A fitted model's guesses for real and hypothetical materials:

compound & symmetry & functional & n∞ \\
\hline
HgO3S & R-3 & ML-r2SCAN shifted to the HSE06 gap & 1.94 \\